This document contains no calculations or measurements, only machine-learned estimates of what each named method would give. Some random noise has been added.

Within surrogate HSE, the binding energy (positive if they attract) (between neutral defects) for the Ag-Sr pair (Ag_Mg–Sr_Mg) in B1 MgO comes to about 0.94 eV.
We report the surrogate r²SCAN film-substrate work of separation (including relaxation, with the impurity remaining on the surface where it is more stable) for the interface between Pb(111) and Sr-terminated cubic perovskite-structured SrVO<sub>3</sub>(001) containing 2.7e14 atoms/cm² of carbon (remark: not checked against measurements) as 0.4 J/m2.
For aluminum on a host lattice site at the Ge(111) face beneath a layer of Zr<sub>3</sub>Si<sub>2</sub> (remark: an idealized interface), the surrogate r²SCAN dopant segregation energy (best interface site relative to the semiconductor interior, negative if the interface is preferred) is about -0.85 eV.
With the surrogate r²SCAN functional, the work of separation (relaxed, with the impurity staying on whichever surface gives the lower energy) for the Cu(111)/Sr-terminated orthorhombic perovskite-structured SrZrO<sub>3</sub>(101) interface with aluminum at 13.4 atoms per nm² (remark: not checked against measurements) works out to 1.47 J/m2.
